# Predictions of a model fitted to DFT for materials that may not exist

ML-r²SCAN+rVV10 gives amorphous Hf61Si27Al12 oxide (remark: a learned potential made the glass) a dens. of 6.8 g/cm^3.
ML-r²SCAN+rVV10 gives Al0.6Hf0.32Nb0.08Ox glass (remark: a learned potential made the glass) a dens. of 5.8 g/cm^3.
ML-r²SCAN+rVV10 predicts that Sb–Se–S glass (17 at.% Sb, 42 at.% Se and 41 at.% S) (remark: a learned potential made the glass) has a dens. of 3.8 g/cm^3.
ML-r²SCAN+rVV10 predicts that amorphous Zr53Sr47 oxide (remark: a learned potential made the glass) has a dens. of 4.9 g/cm^3.
ML-r²SCAN+rVV10 gives Ge0.66Al0.34Ox glass (remark: a learned potential made the glass) a dens. of 3.7 g/cm^3.
ML-r²SCAN+rVV10 gives Zn-Ti-O-N glass (cation ratio Zn:Ti = 82:18, N/(N+O) = 0.51) (remark: a learned potential made the glass) a dens. of 5.2 g/cm^3.
ML-r2SCAN gives non-crystalline W–Ta–Ir (50 at.% W, 28 at.% Ta and 22 at.% Ir) (remark: a learned potential made the glass) a dens. of 16.6 g/cm^3.
ML-r²SCAN+rVV10 predicts that InSnZnGaOx glass (In:Sn:Zn:Ga = 77:10:7:6) (remark: a learned potential made the glass) has a dens. of 6.7 g/cm^3.
ML-r²SCAN+rVV10 predicts that Bi0.32La0.25Ta0.23Ti0.2Ox glass (remark: a learned potential made the glass) has a dens. of 7.2 g/cm^3.
ML-r²SCAN+rVV10 predicts that amorphous Zr oxynitride with 74% N (remark: a learned potential made the glass) has a dens. of 5.6 g/cm^3.
ML-r²SCAN+rVV10 predicts that Zn0.72W0.18Ge0.1Ox glass (remark: a learned potential made the glass) has a dens. of 5.9 g/cm^3.
ML-r²SCAN+rVV10 predicts that amorphous Y80Zn12Ta8 oxide (remark: a learned potential made the glass) has a dens. of 5.5 g/cm^3.
ML-r2SCAN gives W–Ni–B–N glass (41 at.% W, 27 at.% Ni, 26 at.% B and 6 at.% N) (remark: a learned potential made the glass) a dens. of 13.9 g/cm^3.
ML-r²SCAN+rVV10 predicts that As–Sb–Se glass (38 at.% As, 22 at.% Sb and 40 at.% Se) (remark: a learned potential made the glass) has a dens. of 5.0 g/cm^3.
ML-r2SCAN predicts that amorphous W74B15Si11 (remark: a learned potential made the glass) has a dens. of 16.3 g/cm^3.
ML-r2SCAN predicts that non-crystalline Fe–Nb–B (58 at.% Fe, 3 at.% Nb and 39 at.% B) (remark: a learned potential made the glass) has a dens. of 7.0 g/cm^3.
ML-r²SCAN+rVV10 predicts that In0.5Ti0.43Al0.07Ox glass (remark: a learned potential made the glass) has a dens. of 5.4 g/cm^3.
ML-r²SCAN+rVV10 gives amorphous Hf64Ba26Si10 oxide (remark: a learned potential made the glass) a dens. of 7.4 g/cm^3.
ML-r²SCAN+rVV10 predicts that Sn–Se glass (21 at.% Sn and 79 at.% Se) (remark: a learned potential made the glass) has a dens. of 4.7 g/cm^3.
ML-r²SCAN+rVV10 predicts that non-crystalline Zn0.57In0.28Sn0.15Ox (remark: a learned potential made the glass) has a dens. of 6.2 g/cm^3.
ML-r²SCAN+rVV10 gives Al0.64In0.24Zn0.12Ox glass (remark: a learned potential made the glass) a dens. of 4.4 g/cm^3.
ML-r²SCAN+rVV10 gives Si0.57K0.29B0.09Li0.05Ox glass (remark: a learned potential made the glass) a dens. of 2.2 g/cm^3.
ML-r²SCAN+rVV10 predicts that amorphous Si41B33Ca15La11 oxide (remark: a learned potential made the glass) has a dens. of 2.9 g/cm^3.
ML-r2SCAN predicts that non-crystalline Fe–Ga–B (41 at.% Fe, 21 at.% Ga and 38 at.% B) (remark: a learned potential made the glass) has a dens. of 6.7 g/cm^3.